Machine-learning estimates, not calculations

Compound	Theory	Remark	Result
trigonal InSiTe3(0001) grown on cubic hafnium oxide (111)	ML-predicted r2SCAN+rVV10	-	work per unit area to separate the interface into two free surfaces 0.3 J/m2
tetragonal thallium indium ditelluride (100) grown on hexagonal cadmium selenide (10-10)	ML-predicted r2SCAN+rVV10	-	work per unit area to separate the interface into two free surfaces 0.28 J/m2
P63/mmc BN(0001) on P63/mmc SrCuAs(10-10)	ML-predicted r2SCAN+rVV10	-	work per unit area to separate the interface into two free surfaces 0.41 J/m2
P21/c HfO2(111) on I4/mmm Pr2O2Te(101)	ML-predicted r2SCAN+rVV10	-	work per unit area to separate the interface into two free surfaces 0.77 J/m2
Fm-3m Ag(111) on P63/mmc Ti3AlC2(0001)	ML-predicted r2SCAN+rVV10	-	work per unit area to separate the interface into two free surfaces 3.27 J/m2
Fm-3m Co(110) on Cmc21 Si2N2O(110)	ML-predicted r2SCAN+rVV10	this method failed a lab check: work of separation	work per unit area to separate the interface into two free surfaces 1.99 J/m2
rhombohedral strontium nitride iodide (10-14) grown on rhombohedral boron subarsenide (10-11)	ML-predicted r2SCAN+rVV10	-	work per unit area to separate the interface into two free surfaces 0.69 J/m2
fcc gold(100) grown on tetragonal tetrapalladium sulfide (100)	ML-predicted r2SCAN+rVV10	-	work per unit area to separate the interface into two free surfaces 2.85 J/m2
Al3Sc(111) on titanium dioxide (101) (anatase type)	ML-predicted r2SCAN+rVV10	this method failed a lab check: a work of adhesion's change between two substrates	reversible work per unit area to separate the interface into two free surfaces 1.32 J/m2
osmium(0001) on ζ-Fe2N-structured divanadium carbide (111)	ML-predicted r2SCAN+rVV10	this method has passed no lab check, and failed one on pairs that react	reversible work per unit area to separate the interface into two free surfaces 4.76 J/m2
cubic lutetium monosulfide (100) grown on c-BN(100)	ML-predicted r2SCAN+rVV10	this method failed a lab check: work of separation	work per unit area to separate the interface into two free surfaces 3.38 J/m2
cubic lanthanum dihydride (111) grown on trigonal bismuth phosphate (0001)	ML-predicted r2SCAN+rVV10	this method failed a lab check: work of separation	work per unit area to separate the interface into two free surfaces 1.73 J/m2
D0a TaNi3(001) grown on tetragonal tetrapalladium sulfide (001)	ML-predicted r2SCAN+rVV10	-	work per unit area to separate the interface into two free surfaces 4.02 J/m2
anti-ThCr2Si2-type La2BiO2(103) grown on β′-NbRu(111)	ML-predicted r2SCAN+rVV10	-	work per unit area to separate the interface into two free surfaces 2.38 J/m2
cubic germanium(110) grown on orthorhombic strontium zirconate (010)	ML-predicted r2SCAN+rVV10	-	work per unit area to separate the interface into two free surfaces 0.93 J/m2
orthorhombic chromium sulfide bromide (001) grown on α-CdP2(010)	ML-predicted r2SCAN+rVV10	-	work per unit area to separate the interface into two free surfaces 0.25 J/m2